Machine-learning estimates, not calculations

Task: estimate the ML-predicted HSE06 result for Cd on Hf's site next to Cd on Hf's site in monoclinic HfO2 (P21/c).
Answer: binding energy (positive if they attract) (Cd_Hf(-2) + Cd_Hf(-2) → Cd_Hf–Cd_Hf(-4)) -0.72 eV

Task: estimate the surrogate HSE06 result for an extra Cu atom between lattice sites immediately neighbouring an extra Be atom between lattice sites in silicon.
Answer: pair binding energy for a Fermi level at mid-gap 0.61 eV